# Estimates from a network trained on simulations

AlGeTe (R-3m), neutral Te vacancy, Te-rich; ML-DFT-r2SCAN; formation energy: 3.22 eV
orthorhombic CrNb3Sn6 (Cmmm), point defect V_Sn⁰, Sn-rich; ML-r2SCAN+rVV10; formation energy: 1.48 eV
La4Ir (I41/amd), neutral Ir vacancy, Ir-rich; ML-DFT-r2SCAN; formation energy: 2.66 eV
cubic Sr4CaIr (F-43m), point defect V_Sr⁰, Sr-rich; ML-DFT-r2SCAN; formation energy: 1.07 eV